All values below are estimates from a machine-learned model of what the named method would give, not calculations or measurements. Some random noise has been added.

The table lists the ML-estimated HSE06 defect-pair binding energy for the nearest-neighbour configuration of titanium occupying one Te site and the fluorine-on-Mo substitution in monolayer MoTe2 (remark: all defects neutral) as about 4.41 eV.
Within ML-estimated r2SCAN+rVV10, the work of separation for TiN(001)/Ti-terminated Ti3AlC2(0001) (312 MAX type) with aluminum at 0.50 monolayer coverage between film and substrate (remark: this method has passed no lab check, and failed one on pairs that react) comes to 1.83 J m-2.
For reference, the ML-estimated r2SCAN energy of segregation (dopant at the optimal interface site minus dopant in the semiconductor) for interstitial boron at the boundary between Si(100) and a film of a-Sc0.9Al0.1O1.5 (remark: an idealized interface; a learned potential made the glass) is -1.52 eV.
For the S interstitial adjacent to Se incorporated on the Ge sublattice in zinc-blende SiGe (No. 216, compositionally ordered alloy), the ML-estimated HSE06 complex binding energy for neutral pair from neutral constituents (positive means attraction) is about 1.8 eV.
Q: What is the ML-estimated HSE06 binding energy Eb (neutral defects, positive means attraction) for In on Si's site next to interstitial Ta in zinc-blende SiGe (F-43m, an ordered alloy)? A: 1.3 eV.
With the ML-estimated HSE06 functional, the trap binding energy (last interstitial only, all species neutral, positive if trapped) for a vacancy decorated with two In on adjacent substitutional sites in α-germanium after capturing silver at an interstitial site works out to about 2.66 eV.
For an overlayer of Ag(111) on VSi2(11-21) (C40 type) with aluminum at 1.9 atoms per nm² at the buried interface (remark: not checked against measurements), we find the ML-estimated r2SCAN work of adhesion (energy per area to part the interface into relaxed surfaces, leaving the impurity where the energy is lower) to be about 1.8 J m-2.
The interfacial segregation energy for the Lu (hcp)/Si(110) interface with hydrogen at an interstitial site (remark: an idealized interface), according to ML-estimated r2SCAN, is about -1.8 eV.
Checked the ML-estimated r2SCAN segregation energy per dopant atom for substitutional tellurium placed at the TiGe2-on-Ge(111) interface (remark: an idealized interface) and got -2.37 eV.
With exchange and correlation described by ML-estimated r2SCAN+rVV10, the interfacial work of separation for the Ta(110)-on-WSi2(101) (molybdenum disilicide type) interface carrying an amount of hydrogen equivalent to 0.82 ML (remark: this method has passed no lab check, and failed one on pairs that react) is 2.9 J m-2.
[ML-estimated HSE06] The binding energy E_b (isolated defects minus complex) for neutral defects for a Mn–Zr defect pair (Mn_i–Zr_Ge) in α-germanium is 2.0 eV.
The dopant segregation energy (positive if the dopant prefers the semiconductor interior to every interface site) that ML-estimated r2SCAN assigns to one sulfur atom in an interstitial position in the interfacial region of VGe2/SiGe(100) (remark: an idealized interface) is -3.47 eV.
